Estimated by a model fitted to DFT

[ML-r2SCAN] bixbyite Sc2O3, interstitial Re atom with charge +1: rate-limiting migration barrier = 2.34 eV